Output of a DFT surrogate for real and hypothetical materials:

ML-r2SCAN meta-GGA run on amorphous Ti52Hf37Mo11 oxide (remark: a learned potential made the glass) finished: zero-frequency dielectric constant = 23.4
ML-r2SCAN meta-GGA run on amorphous La2O3–TeO2–SiO2 (29.9 mol% La2O3, 58.4 mol% TeO2, 11.7 mol% SiO2) (remark: a learned potential made the glass) finished: zero-frequency dielectric constant = 17.4